Formula  Theory  Minimum distance across the interface d_min [angstrom]
Fm-3m PbS(100) on I-43d Y2C3(110)  ML-r2SCAN+rVV10  2.50